Surrogate-model predictions

CoPt(100)/Bi3Se4(0001) | surrogate r2SCAN+rVV10 | work of separation: 2.19 J/m²